formula & method & remark & predicted gap with tail states [eV] \\
\hline
glassy Sr–Ge–Ta–O–N (20.8 at.% Sr, 16.9 at.% Ge, 4.7 at.% Ta, 40.3 at.% O and 17.3 at.% N) & ML-r2SCAN & a learned potential made the glass & 2.8 \\
glassy Si13.4Sc11.9La11.9O62.7 & ML-HSE06 & a learned potential made the glass & 5.6 \\